Surrogate-model predictions

compound	theory	remark	work of separation [J/m²]
P4/mmm TiAl(110) on Pm-3m TmAu(100)	estimated r2SCAN+rVV10	-	2.82
PdHg(111) with a Cd(10-11) overlayer	estimated r2SCAN+rVV10	-	2.41
ScAl3(111) with a Pd3Sn(110) overlayer	estimated r2SCAN+rVV10	-	3.42
MgAl2O4(100) with an Al(100) overlayer	estimated r2SCAN+rVV10	this method failed a lab check: work of separation	1.85
ScS(100) with an Ag(110) overlayer	estimated r2SCAN+rVV10	-	1.08
Pm-3m NbO(100) on Pm-3m RuAl(110)	estimated r2SCAN+rVV10	-	4.53
Sn(100) on BaF2(110) (fluorite structure)	estimated r2SCAN+rVV10	this method failed a lab check: a work of adhesion's change between two substrates	0.33
Ccce AuSn4(010) on P42/mnm MgSb2O6(100)	estimated r2SCAN+rVV10	this method failed a lab check: work of separation	1.1
LaB6(111) with a Ni(100) overlayer	estimated r2SCAN+rVV10	-	2.98
R-3m RbSmS2(11-20) on P-3m1 La2O3(01-11)	estimated r2SCAN+rVV10	-	1.01
I4/mcm Nb5Si3(101) on Pm-3m ThRh3(111)	estimated r2SCAN+rVV10	-	4.18
LaCuO3(01-12) with a CoGe(110) overlayer	estimated r2SCAN+rVV10	-	3.05
Ag(111) on top of WC-terminated W2C(110) (ζ-Fe2N structure)	estimated r2SCAN+rVV10	this method has passed no lab check, and failed one on pairs that react	2.34
NiAl(110) on ScPO4(100) (zircon structure)	estimated r2SCAN+rVV10	this method failed a lab check: a work of adhesion's change between two substrates	0.54
Sc4C3(110) with a V3S(110) overlayer	estimated r2SCAN+rVV10	this method failed a lab check: work of separation	2.35
AlP(110) with a GdScO3(100) overlayer	estimated r2SCAN+rVV10	-	2.02